Estimated by a model fitted to DFT

formula; case; method; result
wurtzite GaN; Li at an interstitial site and S on the N sublattice side by side; surrogate HSE06; Fermi-level-dependent binding energy at mid-gap -0.42 eV
4H-SiC; Ge_Si-In_Si complex; ML-HSE06; charge-neutral pair binding energy -0.07 eV
Si-I; nearest-neighbour pair of interstitial Cu and substitutional As on the Si site; estimated HSE06; binding energy (positive if they attract) (between neutral defects) 0.43 eV
monoclinic HfO2; I occupying one O site directly beside W substituting for Hf; ML-estimated HSE06; complex binding energy for total charge +7 -1.65 eV